Output of a DFT surrogate for possibly hypothetical materials.

ML-HSE06 hybrid DFT run on Cu4Si3O8 (R-3m) finished: electronic polarizability volume = 18.7 Å³ per formula unit
ML-r2SCAN meta-GGA run on Ir2Sn6AlMg24Sr4Ba2 (I4/mmm) finished: CIELAB lightness L* = 80.0